Task: estimate the ML-r2SCAN result for a (112)-oriented surface of ScB2 (scandium diboride) (space group #141).
Answer: work function 3.72 eV

Task: estimate the ML-r2SCAN+rVV10 with HSE06 band edges result for Al(110) deposited on NiO(100) (remark: this method failed a lab check).
Answer: n-type Schottky barrier height 2.13 eV

Q: What does ML-r2SCAN give for a neutral O vacancy in CaLaO2 (space group R-3m) (O-rich)?
A: The formation energy is 6.92 eV.

Q: What does ML-r2SCAN+rVV10 with HSE06 band edges give for NaMgAs(001) grown on ZnSiN2(100)?
A: The hole barrier from NaMgAs into ZnSiN2 is 1.47 eV.

Task: estimate the ML-HSE06+SOC result for ZnSe0.375Te0.625/In0.25Al0.125Ga0.625As on In0.0625Ga0.9375As(110) (remark: this method failed a lab check).
Answer: electron barrier from ZnSe0.375Te0.625 into In0.25Al0.125Ga0.625As -0.50 eV

Q: What does ML-r2SCAN+rVV10 with HSE06 band edges give for Cu6Sn5(110) deposited on cubic CaBr2(111), lattice match 2 (remark: this method failed a lab check)?
A: The n-type Schottky barrier height is 2.34 eV.

Task: estimate the ML-r2SCAN+rVV10 result for a (102)-oriented surface of Si5Te6Se4F60 (space group #41).
Answer: valence band maximum below the vacuum level 8.91 eV

Task: estimate the ML-r2SCAN with HSE06 band edges result for Pt3In on top of AlSb(110) (remark: this method failed a lab check).
Answer: n-type Schottky barrier height 1.01 eV

Task: estimate the ML-r2SCAN+rVV10 result for amorphous Si0.53Ge0.3Ta0.17O1.02N0.71 (remark: a learned potential made the glass).
Answer: gravimetric density 4.40 g/cc

Q: What does ML-r2SCAN give for strontium dissolved at low concentration in Pt (platinum) (space group #225)?
A: The impurity solution energy relative to its pure element is -0.43 eV.

Q: What does ML-r2SCAN give for Sr3TeO6 (strontium orthotellurate) (space group #14)?
A: The bulk modulus K is 111 GPa.

Task: estimate the ML-r2SCAN+rVV10 result for HfCuBi (space group Pmma).
Answer: formation energy -0.19 eV atom⁻¹

Task: estimate the ML-r2SCAN result for Mg2V2O7 (magnesium pyrovanadate) (space group #12).
Answer: m_h* 2.73 m_0

Q: What does an ML model of a dielectric-dependent hybrid+SOC give for SrZr0.5Ti0.5O3/YLuO3 on GdScO3(001) (remark: this method failed a lab check)?
A: The electron barrier from SrZr0.5Ti0.5O3 into YLuO3 is 2.49 eV.

Task: estimate the ML-r2SCAN result for Zr12Al7Ga7Ru10 (space group #193).
Answer: plasma energy 1.73 eV

Q: What does ML-r2SCAN give for CdBeSe2 (space group Pna21)?
A: The ε_∞ is 6.06.